Within ML-r2SCAN, the Tc3Ir/amorphous ZrO2 interface, interfacial oxygen 4.5 nm⁻² (remark: a learned potential made the glass) is found to have an unrelaxed work of separation of 2.80 J/m².
Os3Hf on amorphous ZrO2 was studied in ML-r2SCAN (remark: a learned potential made the glass), where its unrelaxed work of separation equals 3.52 J/m².
Within ML-r2SCAN, the crystalline TaZrN2/amorphous ZrO2 interface (remark: a learned potential made the glass) is found to have an unrelaxed work of separation of 1.33 J/m².
Within ML-r2SCAN, the largely disordered LuTi/amorphous Al2O3 interface, interfacial oxygen 2 nm⁻² (remark: a learned potential made the glass) is found to have an unrelaxed work of separation of 4.36 J/m².
Within ML-r2SCAN, the crystalline Ta3Pd/amorphous HfSiO4 interface, interfacial oxygen 2 nm⁻² (remark: a learned potential made the glass) is found to have an unrelaxed work of separation of 2.11 J/m².
Within ML-r2SCAN, the Lu3Al/amorphous ZrO2 interface, interfacial oxygen 4.5 nm⁻² (remark: a learned potential made the glass) is found to have an unrelaxed work of separation of 4.69 J/m².
Within ML-r2SCAN, the Mo3Ca/amorphous ZrO2 interface (remark: a learned potential made the glass) is found to have an unrelaxed work of separation of 2.91 J/m².
Within ML-r2SCAN, the Hf3Co/amorphous HfSiO4 interface (remark: a learned potential made the glass) is found to have an unrelaxed work of separation of 2.86 J/m².
Within ML-r2SCAN, the CuW/amorphous SiO2 interface (remark: a learned potential made the glass) is found to have an unrelaxed work of separation of 0.74 J/m².
the Pb3Ir/amorphous Al2O3 interface was studied in ML-r2SCAN (remark: a learned potential made the glass), where its unrelaxed work of separation equals 0.24 J/m².
Within ML-r2SCAN, the Sb3Pt/amorphous HfO2 interface, interfacial oxygen 2 nm⁻² (remark: a learned potential made the glass) is found to have an unrelaxed work of separation of 1.31 J/m².
largely disordered CaTi on amorphous HfSiO4 with 4.5 O/nm² between them was studied in ML-r2SCAN (remark: a learned potential made the glass), where its unrelaxed work of separation equals 2.79 J/m².
the crystalline Ta3WN4/amorphous HfO2 interface, interfacial oxygen 4.5 nm⁻² was studied in ML-r2SCAN (remark: a learned potential made the glass), where its unrelaxed work of separation equals 4.30 J/m².
crystalline Ti3Hf on amorphous HfO2 with 4.5 O/nm² between them was studied in ML-r2SCAN (remark: a learned potential made the glass), where its unrelaxed work of separation equals 3.84 J/m².
Within ML-r2SCAN, crystalline WYN2 on amorphous HfO2 with 7 O/nm² between them (remark: a learned potential made the glass) is found to have an unrelaxed work of separation of 3.79 J/m².
Within ML-r2SCAN, TiZn on amorphous SiO2 (remark: a learned potential made the glass) is found to have an unrelaxed work of separation of 1.09 J/m².
Within ML-r2SCAN, the ZrNi/amorphous ZrO2 interface (remark: a learned potential made the glass) is found to have an unrelaxed work of separation of 3.66 J/m².
the crystalline TaWN2/amorphous ZrO2 interface was studied in ML-r2SCAN (remark: a learned potential made the glass), where its unrelaxed work of separation equals 1.37 J/m².
the Cu3Sr/amorphous ZrO2 interface was studied in ML-r2SCAN (remark: a learned potential made the glass), where its unrelaxed work of separation equals 2.20 J/m².
Within ML-r2SCAN, BaSr on amorphous HfSiO4 (remark: a learned potential made the glass) is found to have an unrelaxed work of separation of 2.64 J/m².
Within ML-r2SCAN, the NiHf/amorphous ZrO2 interface (remark: a learned potential made the glass) is found to have an unrelaxed work of separation of 3.78 J/m².
Within ML-r2SCAN, the crystalline TaTi/amorphous Al2O3 interface (remark: a learned potential made the glass) is found to have an unrelaxed work of separation of 3.86 J/m².
Within ML-r2SCAN, the crystalline ZnSb/amorphous ZrO2 interface, interfacial oxygen 2 nm⁻² (remark: a learned potential made the glass) is found to have an unrelaxed work of separation of 1.71 J/m².
Within ML-r2SCAN, the largely disordered BeW/amorphous Al2O3 interface, interfacial oxygen 2 nm⁻² (remark: a learned potential made the glass) is found to have an unrelaxed work of separation of 2.46 J/m².
Ru3Lu on amorphous ZrO2 with 7 O/nm² between them was studied in ML-r2SCAN (remark: a learned potential made the glass), where its unrelaxed work of separation equals 3.87 J/m².
the largely disordered SrTi/amorphous Al2O3 interface was studied in ML-r2SCAN (remark: a learned potential made the glass), where its unrelaxed work of separation equals 3.44 J/m².
the VZr/amorphous Al2O3 interface was studied in ML-r2SCAN (remark: a learned potential made the glass), where its unrelaxed work of separation equals 3.62 J/m².
Within ML-r2SCAN, the Zr3Ag/amorphous ZrO2 interface (remark: a learned potential made the glass) is found to have an unrelaxed work of separation of 3.60 J/m².
Within ML-r2SCAN, the crystalline MoTiC2/amorphous Al2O3 interface (remark: a learned potential made the glass) is found to have an unrelaxed work of separation of 0.94 J/m².
Within ML-r2SCAN, the WV/amorphous HfO2 interface (remark: a learned potential made the glass) is found to have an unrelaxed work of separation of 3.25 J/m².
the crystalline Ti3Zn/amorphous Al2O3 interface, interfacial oxygen 7 nm⁻² was studied in ML-r2SCAN (remark: a learned potential made the glass), where its unrelaxed work of separation equals 2.51 J/m².
Within ML-r2SCAN, the Ti3V/amorphous SiO2 interface (remark: a learned potential made the glass) is found to have an unrelaxed work of separation of 3.43 J/m².